Approximate values from a learned model for real and hypothetical materials

DyMo3Te3 [P63/m] was studied in ML-HSE06 with spin-orbit coupling (remark: 4f levels left out), where its estimated electronic band gap equals 0.00 eV.
Within ML-DFT-r2SCAN, the (001) surface of Co3MnSe4 [P-4m2] is found to have a surface energy σ of 0.16 J/m².
Ta₂O₆Te [Cm, monoclinic] was studied in ML-DFT-r2SCAN, where its ΔEf equals -2.47 eV atom⁻¹.
Within ML-r2SCAN+rVV10, P6/mmm NbAu2(10-10) on Pm-3m HoRh(110) (remark: this method failed a lab check) is found to have a work of separation per unit area of 3.66 J/m².
Within ML-DFT-r2SCAN, Cr solute in Ag at 600 K is found to have a free energy of grain boundary segregation of -0.04 eV.
Within ML-r2SCAN+rVV10, Pm-3m NiAl(110) on P63/mmc MgMoN2(10-12) (remark: this method failed a lab check) is found to have a work of separation per unit area of 2.51 J/m².
Within ML-r2SCAN+rVV10, I4/mmm ZrAl₃(101) on Pnma ScAlO₃(100) (remark: this method failed a lab check) is found to have a work of separation per unit area of 1.61 J/m².
Within ML-DFT-r2SCAN, Al₃₁ZrO₄₈ [Ibam, orthorhombic] is found to have an estimated electronic band gap of 0.35 eV.